amorphous Se75Sb13Ge12; ML-r2SCAN (remark: a learned potential made the glass); DC dielectric constant 12.3